Surrogate-model predictions

Calculations on HfSi$_{2}$(021)/In(110) with estimated r2SCAN+rVV10 yield a work of separation per unit area of 1.33 J/m^2.

With estimated r2SCAN+rVV10, we obtain for Fddd TiGe2(010) on P-31c Ti6O(0001) a work of separation per unit area of 3.91 J/m^2.